compound  symmetry  functional  formation enthalpy [eV/atom]
FeSc2Mg8  I4/mmm  ML-r2SCAN  0.03
Ti₃H  P6/mmm, hexagonal  ML-PBEsol  -0.18
Mg6PtAu2  P-62m  ML-r2SCAN  -0.56
SrCu₃Zn₂  P4mm, tetragonal  ML-r2SCAN  -0.09
ordered Cl₂Sn₀.₅Si₀.₅  R3̄m, rhombohedral  ML-r2SCAN  -1.14
Ba₂Zr₃Ir₇Si₂Al₅  Amm2, orthorhombic  ML-r2SCAN  -0.93
Cs₂RbTiCl₆  C2/m, monoclinic  ML-r2SCAN+U+rVV10  -2.19
ErNbTl₂Si₂O₁₁  P2₁/c, monoclinic  ML-PBEsol  -2.31
Cs₂ZnHfS₄  Pc, monoclinic  ML-r2SCAN  -1.54
AuFeRuP  F4̄3m, cubic  ML-r2SCAN  -0.07
RbK3Pd2As2  P6  ML-r2SCAN+rVV10  -0.46
Cs₂TlBiO₃  P2₁3, cubic  ML-HSE06  -1.11
U₃ThS₆O₂₄  P1, triclinic  ML-HSE06  -2.22
Zn₂S₃  Pmn2₁, orthorhombic  ML-r2SCAN+rVV10  -0.67
Y₂Mg₃Sn₂Ru  Fmmm, orthorhombic  ML-r2SCAN  -0.43
Ce₆Mg₂₃P  Fm3̄m, cubic  ML-r2SCAN+rVV10  -0.17